Machine-learning estimates, not calculations

Calculations on a CoAl (110) coating on PbF2 (110) (fluorite type) with ML-estimated r²SCAN+rVV10 (remark: this method failed a lab check: a work of adhesion's change between two substrates) yield an interface separation energy of 0.9 J/m2.

With ML-estimated r²SCAN+rVV10, we obtain for Sr(111) on B-ended ScB2(0001) (aluminium diboride structure) (remark: this method has passed no lab check, and failed one on pairs that react) an interface separation energy of 3.1 J/m2.

With ML-estimated r²SCAN+rVV10, we obtain for the ScSb (100)/SrIn2P2 (0001) interface (remark: this method failed a lab check: work of separation) a work of separation per unit area of 1.2 J/m2.

Calculations on the NbP (101)/Cr5B3 (112) interface with ML-estimated r²SCAN+rVV10 yield a work of separation per unit area of 4.3 J/m2.

Calculations on Pm-3n Nb3Sn(111) on Fm-3m PtIn2(111) with ML-estimated r²SCAN+rVV10 yield a work of separation per unit area of 2.9 J/m2.

Calculations on the Ru (0001)/rhombohedral MoS2 (0001) interface with ML-estimated r²SCAN+rVV10 (remark: this method failed a lab check: work of separation) yield a work of separation per unit area of 1.7 J/m2.

Calculations on the Li2Te (110)/rhombohedral BaTiO3 (11-20) interface with ML-estimated r²SCAN+rVV10 yield a work of separation per unit area of 0.8 J/m2.

Calculations on the Pt2Si (100)/BaZnF4 (010) interface with ML-estimated r²SCAN+rVV10 (remark: this method failed a lab check: work of separation) yield a work of separation per unit area of 0.5 J/m2.

With ML-estimated r²SCAN+rVV10, we obtain for the bcc W (100)/CuAlS2 (101) interface (remark: this method failed a lab check: work of separation) a work of separation per unit area of 2.8 J/m2.

Calculations on the WB2 (0001)/BaSi2O5 (100) interface with ML-estimated r²SCAN+rVV10 (remark: this method failed a lab check: work of separation) yield a work of separation per unit area of 0.3 J/m2.

With ML-estimated r²SCAN+rVV10, we obtain for the LiC (101)/Cu2CdGeS4 (110) interface a work of separation per unit area of 0.5 J/m2.

With ML-estimated r²SCAN+rVV10, we obtain for the SrTl (111)/YSi (010) interface a work of separation per unit area of 1.4 J/m2.

Calculations on La(001) on CeO2(111) (fluorite structure) with ML-estimated r²SCAN+rVV10 (remark: this method failed a lab check: a work of adhesion's change between two substrates) yield an interface separation energy of 2.4 J/m2.

With ML-estimated r²SCAN+rVV10, we obtain for the Cr3Si (100)/CoSi2 (111) interface a work of separation per unit area of 4.1 J/m2.

With ML-estimated r²SCAN+rVV10, we obtain for Pm-3m PdCu3(110) on P-31m SrSb2O6(10-12) (remark: this method failed a lab check: work of separation) a work of separation per unit area of 1.6 J/m2.

With ML-estimated r²SCAN+rVV10, we obtain for the Ti2AlC (0001)/Pt3Si (10-1) interface a work of separation per unit area of 5.1 J/m2.

Calculations on the AlTi4N3 (0001)/TaN (11-20) [P-6m2] interface with ML-estimated r²SCAN+rVV10 yield a work of separation per unit area of 4.8 J/m2.

Calculations on the ZrMo2 (110)/KPrO2 (10-14) interface with ML-estimated r²SCAN+rVV10 (remark: this method failed a lab check: work of separation) yield a work of separation per unit area of 1.2 J/m2.

Calculations on the TiAl (101)/WC (10-11) interface with ML-estimated r²SCAN+rVV10 yield a work of separation per unit area of 4.4 J/m2.

With ML-estimated r²SCAN+rVV10, we obtain for the Zr5Te6 (10-10)/β-W (111) interface a work of separation per unit area of 3.4 J/m2.

With ML-estimated r²SCAN+rVV10, we obtain for the LiGa (111)/ScB12 (111) interface a work of separation per unit area of 2.6 J/m2.

Calculations on F-43m SiGe(110) on Pbam Bi2Al4O9(010) with ML-estimated r²SCAN+rVV10 yield a work of separation per unit area of 1 J/m2.

Calculations on the InGaN2 (100) [wurtzite (11-20)]/NaCl (110) interface with ML-estimated r²SCAN+rVV10 yield a work of separation per unit area of 0.7 J/m2.

Calculations on the YIr2 (100)/Zr3Si (110) interface with ML-estimated r²SCAN+rVV10 yield a work of separation per unit area of 4.2 J/m2.

Calculations on Cmcm DyCl3(010) on F-43m InAs(111)A with ML-estimated r²SCAN+rVV10 yield a work of separation per unit area of 0.4 J/m2.

With ML-estimated r²SCAN+rVV10, we obtain for the RbTbS2 (10-14)/SnSe (010) [Cmcm] interface a work of separation per unit area of 0.5 J/m2.

Calculations on the CuAl (001)/Ni2Si (001) interface with ML-estimated r²SCAN+rVV10 yield a work of separation per unit area of 3.3 J/m2.

Calculations on the Ag (100)/V3Si (100) interface with ML-estimated r²SCAN+rVV10 yield a work of separation per unit area of 2.6 J/m2.

With ML-estimated r²SCAN+rVV10, we obtain for P3112 V6C5(0001) on I4/mcm Nb5Ge3(110) a work of separation per unit area of 5.3 J/m2.

Calculations on the ZrCoBi (110)/Si2CN4 (100) interface with ML-estimated r²SCAN+rVV10 yield a work of separation per unit area of 1.4 J/m2.

With ML-estimated r²SCAN+rVV10, we obtain for a Pb (111) coating on ReB2 (11−20) (rhenium diboride type) (remark: this method has passed no lab check, and failed one on pairs that react) an interface separation energy of 2.1 J/m2.

Calculations on the PrCd (110)/RaF2 (111) interface with ML-estimated r²SCAN+rVV10 (remark: this method failed a lab check: work of separation) yield a work of separation per unit area of 0.7 J/m2.